Q: What does ML-r²SCAN give for a (10-1) slab of La4O5F2 (P2_1, monoclinic)?
A: The ionisation energy is 4.91 eV.

Task: estimate the ML-r²SCAN result for a (010) slab of LiLuI4 (P2/c, monoclinic).
Answer: ionisation energy 6.78 eV

Q: What does ML-r²SCAN+rVV10 give for a (100) slab of Bi2MgSnO6 (P2_1/c, monoclinic)?
A: The ionisation energy is 5.67 eV.

Task: estimate the ML-r²SCAN result for the (11-2) surface of LaSc7O12 (C2/c).
Answer: ionisation energy 5.97 eV

Task: estimate the ML-r²SCAN+rVV10 result for a (10-1) slab of Rb2Sr2Si2O7 (C2/c, monoclinic).
Answer: ionisation energy 4.17 eV

Q: What does ML-r²SCAN+rVV10 give for the (10-1) surface of In2S5 (P21/c)?
A: The ionisation energy is 5.88 eV.

Q: What does ML-r²SCAN+rVV10 give for the (100) surface of Bi2OSe2 (P4/nmm)?
A: The ionisation energy is 5.07 eV.

Task: estimate the ML-r²SCAN result for the (010) surface of Hg2XeF6 (Cmce).
Answer: ionisation energy 7.53 eV

Q: What does ML-r²SCAN+rVV10 give for a (210) slab of MgInO(BO3) warwickite?
A: The ionisation energy is 6.32 eV.

Task: estimate the ML-r²SCAN result for a (011) slab of Pt2SiS2 (Pbcn, orthorhombic).
Answer: ionisation energy 5.61 eV

Task: estimate the ML-r²SCAN result for a (110) slab of Cs2CdSnSe4 (I-42m, tetragonal).
Answer: ionisation energy 3.51 eV

Q: What does ML-r²SCAN+rVV10 give for a (010) slab of LiCuCdGeS4 (Pc, monoclinic)?
A: The ionisation energy is 5.39 eV.